Estimates for ideal, clean interfaces

[surrogate r2SCAN+rVV10] InOF(011) with a tetragonal ZrO2(101) overlayer: work of separation (WoS) = 2.06 J/m^2
[surrogate r2SCAN+rVV10] YSi(111) with a Co2MnSi(111) overlayer: work of separation (WoS) = 3.55 J/m^2
[surrogate r2SCAN+rVV10] PtCoO2(0001) with an Y5Ge3(10-10) overlayer: work of separation (WoS) = 5.37 J/m^2
[surrogate r2SCAN+rVV10] Ba2ZnN2(110) with an InSe(0001) [P63/mmc] overlayer: work of separation (WoS) = 0.45 J/m^2
[surrogate r2SCAN+rVV10] NiSb2(101) with a RuO2(110) overlayer: work of separation (WoS) = 1.53 J/m^2
[surrogate r2SCAN+rVV10] Pm-3m BaSnO3(100) on I-42d ZnGeAs2(100): work of separation (WoS) = 1.23 J/m^2
[surrogate r2SCAN+rVV10] CdTe(110) with a ScPdSb(100) overlayer: work of separation (WoS) = 0.94 J/m^2
[surrogate r2SCAN+rVV10] Ti8C5(0001) with an AlB2(0001) overlayer: work of separation (WoS) = 6.78 J/m^2
[surrogate r2SCAN+rVV10] Fm-3m TbAs(100) on P4/nmm HfSiS(001): work of separation (WoS) = 0.52 J/m^2
[surrogate r2SCAN+rVV10] Pm-3m NbRh3(110) on P63/mmc CuAlO2(10-10) (remark: this method failed a lab check: work of separation): work of separation (WoS) = 1.53 J/m^2
[surrogate r2SCAN+rVV10] Rh(111) on GaN(11−20) (wurtzite structure) (remark: this method failed its lab check): interfacial cleavage energy = 2.43 J/m^2
[surrogate r2SCAN+rVV10] Pt2Si(101) with a Ni2B(101) overlayer: work of separation (WoS) = 3.18 J/m^2
[surrogate r2SCAN+rVV10] LaCu2(10-10) with a V2GaC(0001) overlayer: work of separation (WoS) = 3.4 J/m^2
[surrogate r2SCAN+rVV10] CaCd2Sb2(10-11) with a LiTl(100) overlayer (remark: this method failed a lab check: work of separation): work of separation (WoS) = 0.84 J/m^2
[surrogate r2SCAN+rVV10] LiBr(110) with a LaTaO4(001) overlayer: work of separation (WoS) = 0.87 J/m^2
[surrogate r2SCAN+rVV10] VNi3(001) with an Au(100) overlayer: work of separation (WoS) = 3.7 J/m^2